Machine-learning estimates, not calculations

Formula & Symmetry & Case & Functional & Remark & Result \\
\hline
bixbyite In2O3 & - & first-neighbour pair formed by W at a site normally held by In and substitutional Ti on the In site & ML-HSE06 & - & reaction energy gain for Ti_In(+1) + W_In(+3) + e⁻ → Ti_In–W_In(+3) -0.51 eV \\
β-Ga2O3 & C2/m & Se substituting for O next to an extra, interstitial Li atom & ML-predicted HSE06 & - & binding energy, neutral complex from neutral partners 0.07 eV \\
hexagonal GaN & - & extra, interstitial iron atom beside calcium in place of one gallium atom & estimated HSE06 & shallow levels aren't counted & 0/-1 transition level relative to the CBM (downward) 0.04 eV \\
wurtzite AlN & - & Nb_Al-Sc_Al pair & estimated HSE06 & - & binding energy (positive if they attract) (between neutral defects) 0.31 eV \\
BAs & - & interstitially diffusing H, q = -1, zinc-blende & estimated r2SCAN & - & migration energy 1.08 eV \\
zinc-blende GaP & F-43m & S_P-Cu_i pair & ML-predicted HSE06 & - & binding energy of the pair in charge state 0 0.74 eV \\
θ-Al2O3 & - & Na at an interstitial site next to Sc on the Al sublattice & estimated HSE06 & - & fixed-charge binding energy (q = +1) 0.11 eV \\
fluorite CaF2 & - & In_Ca substitution next to Si replacing a Ca atom & ML-estimated HSE06 & shallow levels aren't counted & transition level above valence band (+1/-1) 7.46 eV \\
α-quartz SiO2 & - & Ge-on-Si substitution with an extra C atom between lattice sites as its nearest neighbour & surrogate HSE06 & - & complex binding energy with E_F at mid-gap 0.55 eV \\
rhombohedral perovskite LaAlO3 & - & complex of B in place of one Al atom and a Ti atom occupying an Al site & surrogate HSE06 & shallow levels aren't counted & transition level for +1/0 relative to the VBM 4.06 eV \\
crystalline InGaZnO4, with Ga and Zn ordered in rows & - & Sn_In-Ga_i complex & ML-estimated HSE06 & shallow levels aren't counted & position of the +4/+2 level above the VBM 2.02 eV \\
silicon & - & Au_Si-Zn_Si pair & ML-predicted HSE06 & - & association energy for Au_Si(0) + Zn_Si(-2) → Au_Si–Zn_Si(-2) 1.12 eV \\
4H-SiC & - & nearest-neighbor pair of substitutional sulfur on the silicon sublattice and substitutional gallium on the silicon sublattice & ML-estimated HSE06 & - & binding energy with the Fermi level at the conduction band's bottom 0.21 eV \\
anatase TiO2 & I41/amd & Ca_Ti-Hf_Ti pair & ML-HSE06 & - & binding energy (positive if they attract) (Ca_Ti(0) + Hf_Ti(0) → Ca_Ti–Hf_Ti(0)) 0.01 eV \\
rutile SnO2 & P42/mnm & vacancy of O next to interstitial Mn & estimated HSE06 & shallow levels aren't counted & transition level above valence band (+5/+4) 0.59 eV \\
monoclinic HfO2 & - & P_O substitution beside a niobium atom occupying a hafnium site & ML-HSE06 & - & binding energy (attraction positive) for Nb_Hf(0) + P_O(-1) → Nb_Hf–P_O(-1) 0.49 eV \\